Neural-network predictions for materials that may not exist (not calculations)

Compound	Theory	Remark	Formation energy [eV/atom]
amorphous Ti47P6Se32Te15	ML-r²SCAN+rVV10	a learned potential made the glass	-0.86
amorphous Fe75P18B7 alloy	ML-r2SCAN	a learned potential made the glass	-0.09
a-C74H19Al7 (density 1.626 g/cm³)	ML-r²SCAN+rVV10	a learned potential made the glass	0.32
amorphous Sn39Nb35Zn26 oxide	ML-r²SCAN+rVV10	a learned potential made the glass	-2.18